| compound | space group | method | colour parameter L* |
|---|---|---|---|
| hexagonal Ca3Zn3O4 | #193 | ML-DFT (r2SCAN) | 62 |
| orthorhombic Co2B7 | #55 | ML-DFT (r2SCAN) | 73 |
| orthorhombic PdZnAl4 | #36 | ML-DFT (r2SCAN) | 87 |
| tetragonal BaPt2Ti2 | #129 | ML-DFT (r2SCAN) | 76 |
| FeHf4AgGa2 | P4/mmm | ML-DFT (r2SCAN) | 76 |
| rhombohedral SrCaLa2Rh4 | #166 | ML-DFT (r2SCAN) | 74 |
| BeZn3Cu3P4Rh | Pnma | ML-DFT (r2SCAN) | 70 |
| BaNi3Zn2 | P6/mmm | ML-DFT (r2SCAN) | 78 |
| ScHfRu6 | P4/mmm | ML-DFT (r2SCAN) | 85 |
| orthorhombic Y3FeAl2 | #65 | ML-DFT (r2SCAN) | 78 |
| TiV2Au | P4mm | ML-DFT (r2SCAN) | 80 |
| orthorhombic AuAs3 | #59 | ML-DFT (r2SCAN) | 82 |
| orthorhombic V12Sn3As | #47 | ML-DFT (r2SCAN) | 80 |
| rhombohedral Ca2Mg3Ir | #166 | ML-DFT (r2SCAN) | 82 |
| Y4Sc3SiSb2Ir10 | P-1 | ML-DFT (r2SCAN) | 77 |
| monoclinic BaAgSn2S6 | #15 | ML-r2SCAN+rVV10 | 51 |